Machine-learning estimates, not calculations

{"compound": "c-Si", "system": "Cu_i interstitial beside a vacant Si site", "method": "ML-HSE06", "pair binding energy at total charge +1 [eV]": 1.22}
{"compound": "bulk 2H-WSe2", "system": "Si_W substitutional defect directly beside Al occupying one W site", "method": "ML-estimated HSE06", "remark": "shallow levels aren't counted", "E(-2/-3) − E_VBM [eV]": 0.9}
{"compound": "beta-Ga2O3", "system": "extra, interstitial C atom beside Ge replacing a Ga atom", "method": "surrogate HSE06", "remark": "shallow levels aren't counted", "E(+2/+1) − E_VBM [eV]": 2.81}
{"compound": "wurtzite GaN", "system": "F_i interstitial next to an O_i interstitial", "method": "ML-predicted HSE06", "binding energy for F_i(+1) + O_i(0) → F_i–O_i(+1) [eV]": 1.31}